Estimates, from a fitted model

Columns: ML-estimated energy of formation [eV per atom]; ML-estimated volume per atom [Å³]; ML-estimated modulus of compression [gigapascals]; ML-estimated melting temperature [K]
LiBr0.18Cl0.82 = -2.07 18.01 32 844
Na3ClBr2O6 = -0.90 16.85 23 562
RbAlH4 = -0.29 17.65 10 504
AlC2Ni3Ta2 = -0.44 11.55 220 1943
Co0.94As2.92Ru0.06 = -0.26 17.14 130 1300
Rb6Zn2Te3Cl22 = -1.41 29.5 15 741
ZrAl12C10 = -0.37 11.51 170 2185
selenium dichloride = -0.34 28.8 10 349
Hf3Al = -0.26 20.5 110 2016
Nd4Ga6O15 = -2.90 12.39 170 1987
Mn0.23Co0.77AsS3 = -0.38 20.5 34 853
Zn2Mn3S8 (C2/m, #12) = -0.79 18.61 70 1157
Ca2Sn5F24 = -2.93 14.45 37 895
O3Ge = -1.12 14.02 35 708
RhFeO3 = -1.34 10.18 220 1625
K2CoBr4 = -1.48 32.6 14 740